Estimates, from a fitted model

Columns: ML-estimated enthalpy of formation from the elements [eV/atom]; ML-estimated Debye temperature [K]; ML-estimated bulk modulus B [GPa]; ML-estimated volume per atom [Å³ per atom]; ML-estimated melting point [K]
CsLi2 (P6_3/mmc, No. 194), 0.01, 116, 5.1, 43.9, 431
Zn0.6Fe0.4N0.91, -0.16, 448, 147, 11.23, 1430
OsS4, -0.29, 212, 26.3, 20.9, 843
Cu51Ta14, 0.02, 314, 167, 12.98, 1393
CaHf2Nb2Si2Pt2, -0.88, 295, 163, 18.03, 2094
Rb4CdP3Br15, -1.06, 129, 12.1, 33.7, 671
HfTa2, -0.05, 189, 147, 19.73, 2577
Ca2SbTeI5, -1.21, 142, 19.1, 39.3, 902
SmSnCl7, -1.77, 174, 17.0, 28.9, 652
ZrTeO4, -2.45, 336, 69, 14.11, 1487
CrSO6, -1.38, 281, 18.3, 14.00, 464
K3MgH5, -0.32, 368, 18.8, 18.24, 836
CsTi3, 0.08, 182, 26.0, 29.8, 1206
Zn17Pt2 (R-3m, No. 166), -0.23, 287, 102, 14.61, 950
Ta6ZnAs2Pd3O22, -2.30, 371, 141, 12.58, 1510
CaSr4O5, -3.11, 446, 96, 16.33, 2537
K2Ti6Te6, -0.91, 190, 32.9, 25.8, 1475
ZnHgTe2PtSe2, -0.38, 180, 47.9, 25.5, 1048
As2H16Br4O7, -0.84, 227, 14.9, 12.68, 401
BaAlAsF8, -3.30, 287, 32.6, 14.18, 739
K2CuCl4, -1.65, 189, 18.2, 26.9, 670
FeGe0.4Sn1.6, -0.03, 318, 101, 17.90, 1049
Cs8SiSe6, -1.29, 112, 14.7, 41.1, 951
GdHg3, -0.46, 139, 65, 23.1, 1094
CuTcCl6, -0.82, 184, 16.9, 23.6, 489
HoGa4, -0.45, 274, 75, 18.94, 998
La3Al2Br9Cl6, -2.15, 167, 22.4, 30.8, 719
Cs2Sn2HgCl7, -1.46, 143, 16.1, 33.5, 560
Ru12Si5, -0.35, 425, 265, 13.13, 1975
Zr0.95Y0.05O1.971, -3.81, 560, 184, 11.51, 2568
Al1.04LaS3.96, -1.69, 305, 53, 22.4, 1363
TiAs2, -0.71, 442, 125, 16.80, 1522